Estimates, from a fitted model

ML-estimated c-axis lattice constant [Å]:
As4H4S6ClN (P6/mmm): 8.8
Li3ZnH5 (I4/mcm): 8.3
DyFe2.53Al0.47 (P6_3/mmc): 10.8
TiGeO4 (I4_1/a): 9.2
Zn2Co21O20 (I4/mmm): 9.6
Al2Tl (P6_3/mmc): 6.2
Ta2.64Nb2.36Si3 (I4/mcm): 5.5
RbNa2 (P6_3/mmc): 12.0
ZrFe4P2 (P4_2/mnm): 3.84
ZrCoB (P-62m): 3.20
LaCrSi3 (P6_3/mmc): 6.0
CaSbS2Br (I4/mmm): 16.6
Cs3Sb2Br2.9I6.1 (P-3m1): 10.0
TaSi1.53Ge0.53 (I4/mmm): 8.1
Ca6TlN5 (P6_3/mcm): 10.8
YbSb2BrO4 (P4/mmm): 9.3
SrAg1.33Si2.67 (I4/mmm): 10.5
TbCaIn (P63/mmc): 7.3
Ti(CoSi)6 (P6/mmm): 6.3
SrSi5 (P6/mmm): 5.9
ErC2P2 (I4/mmm): 10.8
Cs3SmGa3B12S12I (P6_322): 12.8
Cu2PbBr4 (I-42m): 11.3
Ba2SiB2O7 (P-42_1m): 5.9